amorphous Nb88Ti12 oxynitride with 50% N
functional: ML-r2SCAN+rVV10
remark: a learned potential made the glass
mass density (ρ): 4.96 g/cm³

orthorhombic La2SnOS4 in Pbam
functional: ML-r2SCAN
static relative permittivity: 23.8

amorphous Ta0.57Ti0.17Ba0.14Nb0.12Ox
functional: ML-r2SCAN with HSE06's shift
remark: a learned potential made the glass; this method failed a lab check
estimated Tauc gap: 4.41 eV

interface of Hg0.5Zn0.5Te with CdTe, pseudomorphic on CdSe0.125Te0.875(001)
functional: ML-HSE06 + spin-orbit coupling
remark: this method failed a lab check
VBO (Hg0.5Zn0.5Te relative to CdTe): 0.30 eV

amorphous Zn0.75Al0.19In0.06Ox
functional: ML-r2SCAN+rVV10
remark: a learned potential made the glass
Young's modulus E: 96 GPa

Ba3Tm2BiF15 in Amm2
functional: ML-r2SCAN
static relative permittivity: 12.4

Al0.1875Ga0.8125As0.1875P0.8125/GaP on GaP(001)
functional: ML-HSE06 + spin-orbit coupling
remark: this method failed a lab check
VBO (Al0.1875Ga0.8125As0.1875P0.8125 relative to GaP): 0.05 eV

CaWO4 (001) (scheelite type) covered by Y (0001)
functional: ML-r2SCAN+rVV10
remark: this method failed a lab check
reversible work per unit area to separate the interface into two free surfaces: 2.09 J m-2

oxygen in silver at 800 K
functional: ML-r2SCAN
Gibbs energy of GB segregation: -0.33 eV

NbC (100)–ML MoSi2N4 interface
functional: ML-r2SCAN+rVV10
energy per unit area to separate the interface into unrelaxed slabs: 0.46 J m-2

monoclinic CdDy2Ga2O7 in Cc, (51-1) surface plane
functional: ML-r2SCAN
surface energy γ: 1.29 J m-2

triclinic Y3Lu3P2Pd2O16 in P-1, oxygen interstitial
functional: ML-r2SCAN with HSE06 band edges
remark: further charges may be stable
ε(1+/0) − E_v: 0.65 eV

monoclinic Lu2Ti4O11 in C2/c, zirconium-on-lutetium substitution
functional: ML-r2SCAN with HSE06 band edges
remark: further charges may be stable
ε(1+/0) − E_v: 4.17 eV

monoclinic Rb2SeO3 in C2/m
functional: ML-HSE06
estimated energy gap: 5.66 eV

Ru (11-20)–ML BiOCl interface
functional: ML-r2SCAN+rVV10 with HSE06 band edges
remark: this method failed a lab check
n-type SBH: -0.35 eV

amorphous Si0.51Ge0.32Al0.1B0.07Ox
functional: ML-r2SCAN with HSE06's shift
remark: a learned potential made the glass; this method failed a lab check
estimated Tauc gap: 5.68 eV